Estimated by a model fitted to DFT

Calculations on interstitial boron (B_i) diffusion in cubic C [Fd-3m] (diamond-cubic, 3+ charge state) with estimated DFT-r2SCAN yield a migration barrier of 1.26 eV.